Estimated by a model fitted to DFT

ML-r2SCAN+rVV10 predicts that NaMgF$_{3}$(010) on top of ZrS$_{3}$(001) has a work of separation (WoS) of 0.26 J/m2.
ML-r2SCAN+rVV10 predicts that B$_{13}$C$_{2}$(01$\bar{1}$2) on top of Al$_{4}$C$_{3}$(0001) (remark: this method failed a lab check: work of separation) has a work of separation (WoS) of 2.16 J/m2.
ML-r2SCAN+rVV10 predicts that FeP$_{2}$(101) on top of Cu$_{2}$ZnSnS$_{4}$(100) has a work of separation (WoS) of 1.32 J/m2.
ML-r2SCAN+rVV10 gives AlInAs$_{2}$(100) [zincblende (110)] on top of NbRuSb(100) a work of separation (WoS) of 1.55 J/m2.
ML-r2SCAN+rVV10 gives ScRh$_{3}$(111) on top of ScAl$_{3}$(111) a work of separation (WoS) of 4.62 J/m2.
ML-r2SCAN+rVV10 predicts that YPt$_{3}$(110) on top of Nb$_{3}$S$_{4}$(10$\bar{1}$0) has a work of separation (WoS) of 2.47 J/m2.
ML-r2SCAN+rVV10 gives Ca$_{4}$P$_{2}$O(001) on top of SiC$_{2}$N$_{4}$(100) a work of separation (WoS) of 0.75 J/m2.
ML-r2SCAN+rVV10 predicts that Pd$_{4}$S(001) on top of CaTe(100) (remark: this method failed a lab check: work of separation) has a work of separation (WoS) of 1.55 J/m2.